1. tetragonal K4Ti2OCl10 (#139): ML-r²SCAN+rVV10 and r²SCAN effective longitudinal optical phonon frequency 29.2 meV
2. triclinic Lu5Ac11O24 (#1): ML-DFT (r2SCAN) effective longitudinal optical phonon frequency 58.9 meV
3. monoclinic Pm3ONSe2 (#12): ML-DFT (r2SCAN) effective longitudinal optical phonon frequency 38.8 meV
4. hexagonal BaAs (#189): ML-r²SCAN+rVV10 and r²SCAN effective longitudinal optical phonon frequency 18.9 meV
5. Mn2SiSe4 olivine: ML-DFT (r2SCAN) effective longitudinal optical phonon frequency 27.9 meV
6. BaYO(BO3) (Pnma): ML-DFT (r2SCAN) effective longitudinal optical phonon frequency 55.2 meV
7. hexagonal LiMgAs (#194): ML-r²SCAN+rVV10 and r²SCAN effective longitudinal optical phonon frequency 33.1 meV
8. monoclinic CdSO3 (#11): ML-DFT (r2SCAN) effective longitudinal optical phonon frequency 38.3 meV
9. tetragonal Zn2SiSe4 (#121): ML-r²SCAN+rVV10 and r²SCAN effective longitudinal optical phonon frequency 30.0 meV
10. K3NdSb6Se12 (P-3): ML-r²SCAN+rVV10 and r²SCAN effective longitudinal optical phonon frequency 18.4 meV
11. orthorhombic MoAsOF9 (#36): ML-r²SCAN+rVV10 and r²SCAN effective longitudinal optical phonon frequency 46.0 meV
12. tetragonal SrB2C2 (#140): ML-DFT (r2SCAN) effective longitudinal optical phonon frequency 70.4 meV
13. orthorhombic ScWN3 (#63): ML-DFT (r2SCAN) effective longitudinal optical phonon frequency 76.9 meV
14. YTaO4 (P2/c): ML-DFT (r2SCAN) effective longitudinal optical phonon frequency 72.7 meV
15. hexagonal Nd3UO6Br3 (#176): ML-DFT (r2SCAN) effective longitudinal optical phonon frequency 39.6 meV
16. triclinic Li3BP2O8 (#2): ML-DFT (r2SCAN) effective longitudinal optical phonon frequency 90.5 meV
17. tetragonal Cd5OTe4 (#119): ML-DFT (r2SCAN) effective longitudinal optical phonon frequency 25.8 meV
18. monoclinic AcLaTh2Be2N6 (#7): ML-DFT (r2SCAN) effective longitudinal optical phonon frequency 55.7 meV
19. hexagonal CrP2 (#187): ML-DFT (r2SCAN) effective longitudinal optical phonon frequency 53.9 meV
20. rhombohedral Ba2Cd(BO3)2 (#166): ML-DFT (r2SCAN) effective longitudinal optical phonon frequency 45.6 meV
21. tetragonal HoBi2O4Br (#123): ML-DFT (r2SCAN) effective longitudinal optical phonon frequency 44.4 meV
22. SrCa(CO3)2 (Pmc21): ML-DFT (r2SCAN) effective longitudinal optical phonon frequency 49.8 meV
23. rhombohedral CdTe (#160): ML-r²SCAN+rVV10 and r²SCAN effective longitudinal optical phonon frequency 20.5 meV
24. hexagonal FC (#186): ML-r²SCAN+rVV10 and r²SCAN effective longitudinal optical phonon frequency 70.3 meV
25. CsZn2(BO3)Br2 (R32): ML-DFT (r2SCAN) effective longitudinal optical phonon frequency 28.6 meV
26. orthorhombic Ca2As2O7 (#74): ML-DFT (r2SCAN) effective longitudinal optical phonon frequency 67.8 meV
27. triclinic YInN2 (#1): ML-DFT (r2SCAN) effective longitudinal optical phonon frequency 66.3 meV
28. monoclinic Pa2O5 (#15): ML-DFT (r2SCAN) effective longitudinal optical phonon frequency 72.0 meV
29. SrAgBiTe3 (P21/m): ML-r²SCAN+rVV10 and r²SCAN effective longitudinal optical phonon frequency 15.3 meV
30. orthorhombic Rb2LiAsO4 (#36): ML-DFT (r2SCAN) effective longitudinal optical phonon frequency 34.9 meV
31. AlInS3 (P21/m): ML-r²SCAN+rVV10 and r²SCAN effective longitudinal optical phonon frequency 34.6 meV
32. monoclinic KCuFe2S4 (#9): ML-DFT (r2SCAN) effective longitudinal optical phonon frequency 22.6 meV